{"formula": "Rb7Bi12H9Au3Br25", "sg": "C2", "xc": "ML-HSE06", "predicted energy band gap [eV]": 1.66}
{"formula": "V4Cu11Se2S16", "sg": "P4/mmm, #123", "xc": "ML-HSE06", "predicted energy band gap [eV]": 0.00}
{"formula": "ZnAl2SnP4", "sg": "I-42m, #121", "xc": "ML-HSE06", "predicted energy band gap [eV]": 2.08}
{"formula": "Ti2NiSb2", "sg": "P6_3/mmc, #194", "xc": "ML-HSE06+D3", "predicted energy band gap [eV]": 0.00}